Surrogate-model predictions

| crystal | system | method | result |
|---|---|---|---|
| 4H-silicon carbide | complex of the vanadium interstitial and substitutional Cl on the C site | estimated HSE | binding energy (> 0 is attractive) for Cl(C)^{+1} + vanadium(i)^{+1} -> (Cl(C)–vanadium(i))^{+2} 1.41 eV |
| GaN (gallium(III) nitride) | Cu-vacancy pair (Cu(i)–v(Ga)) | surrogate HSE | binding energy (> 0 is attractive) for Fermi level in the middle of the gap 3.71 eV |